Estimates, from a fitted model

# ML-estimated formation enthalpy [eV/atom]
Rb2SrO2 (rubidium strontium oxide) is -1.9
SnCl4 (tin chloride) is -1.1
RhBr3 (rhodium bromide) is -0.59
ZrSiMo is -0.75
SrBr2(Na2O)2 is -2.0
Fe4ZrO8 is -2.1
Cu12P4Te13 is -0.10
BaCdFe2SO8 is -2.0